Ba15LiTe7Cl17 [#164]
functional: ML-r2SCAN shifted to the HSE06 gap with spin–orbit coupling
n(E ⊥ c) at 589 nm: 2.12